Y-Cu-Al compound YCuAl in No. 194 by ML-r2SCAN+rVV10 -> cohesive energy E_c 4.49 eV/atom
Hf5Sn3N in P63/mcm by ML-r²SCAN -> cohesive energy E_c 5.95 eV/atom
LaSc2Al2 in P4/mbm by ML-r²SCAN -> cohesive energy E_c 4.16 eV/atom
Pt-Ru compound PtRu₂ in No. 12 by ML-r²SCAN -> cohesive energy E_c 6.14 eV/atom
SrAcCuOsO6 in P1 by ML-r²SCAN -> cohesive energy E_c 5.67 eV/atom
CsGaOF₂ in No. 57 by ML-r²SCAN -> cohesive energy E_c 4.28 eV/atom
barium palladium gold germanide Ba₂Pd₄AuGe₃ in No. 115 by ML-r²SCAN -> cohesive energy E_c 4.19 eV/atom
NH₄Sb₄F₁₃ in No. 82 by ML-r²SCAN -> cohesive energy E_c 3.65 eV/atom
Ho2TiTcO7 in I41md by ML-r²SCAN -> cohesive energy E_c 6.78 eV/atom
Ca₃GaSb₂Pd in No. 62 by ML-r²SCAN -> cohesive energy E_c 3.60 eV/atom
Mg2TaVTeO8 in I-42m by ML-r2SCAN+rVV10 -> cohesive energy E_c 5.72 eV/atom
Nb2CuC in P63/mmc by ML-r²SCAN -> cohesive energy E_c 6.34 eV/atom
PbYO(AsO4) in C2/c by ML-r²SCAN -> cohesive energy E_c 5.24 eV/atom
NH₄ZnF₃ in No. 115 by ML-r2SCAN+rVV10 -> cohesive energy E_c 3.57 eV/atom
Sr-Rh-Pt-Sn compound Sr₃Rh₂PtSn₃ in No. 189 by ML-r²SCAN -> cohesive energy E_c 4.21 eV/atom
titanium iridium sulfide Ti₂IrS₆ in No. 12 by ML-r2SCAN+rVV10 -> cohesive energy E_c 5.09 eV/atom
Ca2LaRh9 in R-3m by ML-r2SCAN+rVV10 -> cohesive energy E_c 5.40 eV/atom
Mg-Ag-V compound Mg₂Ag₂V₃ in No. 12 by ML-r²SCAN -> cohesive energy E_c 3.30 eV/atom
Na₂HgF₃Cl in No. 176 by ML-r2SCAN+rVV10 -> cohesive energy E_c 3.23 eV/atom
ZrCoRh2 in Cmm2 by ML-r²SCAN -> cohesive energy E_c 5.85 eV/atom
MgGeS₂ in No. 26 by ML-r²SCAN -> cohesive energy E_c 3.78 eV/atom
magnesium platinum boride MgPt₂B in No. 180 by ML-r²SCAN -> cohesive energy E_c 5.40 eV/atom
titanium rhodium palladium germanide TiRhPdGe in No. 119 by ML-r²SCAN -> cohesive energy E_c 5.13 eV/atom
V₈Ge₂C₇ in No. 12 by ML-r²SCAN -> cohesive energy E_c 6.32 eV/atom
SrPa2S6 in P-31m by ML-r2SCAN+rVV10 -> cohesive energy E_c 5.68 eV/atom
rhodium aluminum oxide Rh₃AlO₆ in No. 10 by ML-r²SCAN -> cohesive energy E_c 5.19 eV/atom
aluminum hafnium carbide Al₁₅Hf₁₁C₂₇ in No. 156 by ML-r2SCAN+rVV10 -> cohesive energy E_c 6.86 eV/atom
Cu-La-Zn compound CuLa₄Zn₃ in No. 139 by ML-r²SCAN -> cohesive energy E_c 3.24 eV/atom
C₂₀F₂₀N₆O₈Mg in No. 2 by ML-r2SCAN+rVV10 -> cohesive energy E_c 5.09 eV/atom
Cd-In-Ta compound CdIn₃Ta₂ in No. 123 by ML-r²SCAN -> cohesive energy E_c 3.88 eV/atom
In5GaS9 in P63cm by ML-r2SCAN+rVV10 -> cohesive energy E_c 3.68 eV/atom
tin manganese germanide SnMnGe₂ in No. 4 by ML-r²SCAN -> cohesive energy E_c 3.47 eV/atom